Estimated by a model fitted to DFT

According to ML-r2SCAN+rVV10, P-31c Ti6O(0001) on Pmc21 ScAlN2(100) [wurtzite (11-20)] (remark: this method failed a lab check: work of separation) has a work of separation of 3.87 J/m². According to ML-r2SCAN+rVV10, hexagonal Re(0001) grown on orthorhombic CaCl₂(110) (remark: this method failed a lab check: work of separation) has a work of separation of 0.45 J/m². At the ML-r2SCAN+rVV10 level, orthorhombic CsPbBr₃(010) grown on tetragonal InGaP₂(112) [zincblende (110)] shows a work of separation of 0.52 J/m². According to ML-r2SCAN+rVV10, β-Ta₂N(0001) grown on hexagonal MoTe₂(0001) (remark: this method failed a lab check: work of separation) has a work of separation of 1.58 J/m². According to ML-r2SCAN+rVV10, hexagonal NbN(10-10) grown on monoclinic CoGe(001) has a work of separation of 2.16 J/m². According to ML-r2SCAN+rVV10, cubic ScAs(100) grown on hexagonal WC(10-11) has a work of separation of 3.01 J/m². At the ML-r2SCAN+rVV10 level, orthorhombic CuSe₂(010) grown on hexagonal TaB₂(10-11) shows a work of separation of 1.25 J/m². According to ML-r2SCAN+rVV10, cubic Cu₃VS₄(100) grown on B1 LuN(100) has a work of separation of 1.28 J/m².